Calculated results with some random noise added

diamond, Al occupying one C site directly beside the C vacancy by approximate HSE06 => -1/-2 level relative to the VBM 3.05 eV
alpha-quartz SiO2, Hf on Si's site next to Mg on Si's site by approximate HSE06 (remark: the host may rearrange around Hf_Si–Mg_Si(0)) => transition level above valence band (0/-1) 3.6 eV
4H-SiC, Ga_Si-Ge_Si pair by approximate HSE06 => 0/-1 level relative to the VBM 0.15 eV
wurtzite AlN, S_N-Si_Al complex by approximate HSE06 (remark: at or just beyond a band edge in HSE06) => transition level above valence band (0/-2) 6.12 eV
SiGe, ordered as zinc blende (the real alloy is random), carbon atom occupying a silicon site paired with a vacant germanium site by approximate HSE06 (remark: C_Si–v_Ge(0) can rearrange into a lower defect; C_Si–v_Ge(-1) can rearrange into a lower defect) => ε(0/-1) referenced to the valence band edge 0.45 eV
sapphire (Al2O3), C_O-Zn_Al pair by approximate HSE06 (remark: C_O–Zn_Al(-2) is lower with its parts further apart; C_O–Zn_Al(-3) has rearranged away from the named sites) => transition level for -2/-3 relative to the VBM 5.46 eV
HfZrO4 (space group Pc), Ga-on-Hf substitution and Mg on the Hf sublattice on neighbouring sites, an ordered alloy by approximate HSE06 (remark: the host may rearrange around Ga_Hf–Mg_Hf(+2); the host may rearrange around Ga_Hf–Mg_Hf(+1)) => energy of the +2/+1 transition above the valence band top 0.56 eV
bixbyite In2O3 (space group Ia-3), C_O substitution paired with a Ge_In substitution by approximate HSE06 (remark: the host may rearrange around C_O–Ge_In(+5); C_O–Ge_In(+5) may not be converged) => ε(+5/+3) referenced to the valence band edge 1.4 eV
wurtzite GaN (space group P63mc), C_Ga-P_N complex by approximate HSE06 (remark: C_Ga–P_N(+5) may not be converged; C_Ga–P_N(+1) can rearrange into a lower defect; C_Ga–P_N can rearrange into a lower defect) => ε(+5/+1) referenced to the valence band edge 0.12 eV
InGaZnO4 (space group P2/m), fluorine atom occupying an oxygen site next to a hydrogen atom at an interstitial site, an ordered alloy by approximate HSE06 (remark: at or just beyond a band edge in HSE06) => E(+2/0) − E_VBM 3.38 eV
sinoite (Si2N2O), carbon in place of one nitrogen atom by approximate HSE06 => thermodynamic charge transition level (+1/0) from the valence band 0.19 eV
m-HfO2, 1NN complex of a single O interstitial with one S atom in place of a host O atom by approximate HSE06 (remark: S_O–O_i(0) has rearranged away from the named sites) => thermodynamic 0/-2 level above the valence band 2.82 eV